A fitted model's guesses for real and hypothetical materials:

CuVMoO6 (C2/m) | ML-r2SCAN | electronic permittivity 9
copper containing dissolved arsenic at 400 kelvin | ML-r2SCAN | free energy of segregation to grain boundaries -0.6 eV
Al(001)–Sr-terminated orthorhombic perovskite-structured SrHfO3(010) interface | ML-r2SCAN+rVV10 with HSE06 band edges | electron barrier 1.4 eV
RhLaBeSc (P3m1) | ML-r2SCAN | formation energy -0.4 eV per atom